# ML estimates for possibly hypothetical materials (not simulated directly)

Within ML-r2SCAN+rVV10, the CeO2(110)/CuInS2(101) interface (remark: this method failed a lab check) is found to have a work of separation W_sep of 0.86 J/m^2. A Eu dopant on a Ba site (EuBa) in TlBa4SbO8 (Cmmm) was studied in ML-HSE06 (remark: further charges may be stable), where its (+/0) level relative to the valence band maximum equals 2.22 eV.